Estimates from a network trained on simulations for possibly hypothetical materials (not simulated directly):

* cubic lithium iodide (110)/monoclinic ScAl3N4(010) [wurtzite (11-20)] interface: ML-r2SCAN+rVV10 interface dipole (ID) 0.32 eV
* Pm-3m LaMg(110) on R-3m NaInSe2(10-14): ML-r2SCAN+rVV10 interface dipole (ID) -0.23 eV
* cubic potassium magnesium fluoride (100)/cubic zirconium oxysulfide (100) interface: ML-r2SCAN+rVV10 interface dipole (ID) -0.72 eV
* orthorhombic ruthenium diantimonide (010)/orthorhombic BiGaO3(010) interface: ML-r2SCAN+rVV10 interface dipole (ID) 0.84 eV
* cubic iron rhodium (110)/tetragonal CuBS2(101) interface, lattice match 3: ML-r2SCAN+rVV10 interface dipole (ID) 0.41 eV
* monoclinic SrGa4O7(100)/monoclinic strontium dialuminate (100) interface: ML-r2SCAN+rVV10 interface dipole (ID) 1.31 eV
* cubic silver oxide (100)/orthorhombic SrGd2O4(001) interface: ML-r2SCAN+rVV10 interface dipole (ID) 0.32 eV
* P43212 HgP2(001) on R-3m KPrTe2(10-14): ML-r2SCAN+rVV10 interface dipole (ID) 0.50 eV
* Fm-3m CaSe(100) on P-3m1 SrMg2Sb2(10-11), fit 2: ML-r2SCAN+rVV10 interface dipole (ID) -0.38 eV
* trigonal gallium phosphate (0001)/hexagonal lanthanum fluoride selenide (0001) interface, lattice match 4: ML-r2SCAN+rVV10 interface dipole (ID) 1.57 eV
* tetragonal zinc fluoride (101)/cubic iron monosilicide (110) interface: ML-r2SCAN+rVV10 interface dipole (ID) -0.07 eV
* cubic cobalt disilicide (111)/triclinic HZO(001) [baddeleyite (001)] interface: ML-r2SCAN+rVV10 interface dipole (ID) 1.08 eV
* monoclinic zinc tungstate (010)/tetragonal InGaSb2(100) [zincblende (110)] interface: ML-r2SCAN+rVV10 interface dipole (ID) 0.27 eV
* Pm-3m LaAlO3(110) on R-3c NdAlO3(01-12): ML-r2SCAN+rVV10 interface dipole (ID) 0.93 eV
* cubic scandium nitride (100)/cubic argon(100) interface: ML-r2SCAN+rVV10 interface dipole (ID) 0.50 eV
* monoclinic strontium metaniobate (010)/orthorhombic strontium pyrotantalate (010) interface: ML-r2SCAN+rVV10 interface dipole (ID) 0.44 eV